Neural-network predictions (not calculations).

Calculations on Cs<sub>3</sub>Sn<sub>2</sub>Cl<sub>9</sub> (P3m1) with ML-r2SCAN+rVV10 yield a hole effective mass m<sub>h</sub>* of 1.9 m₀.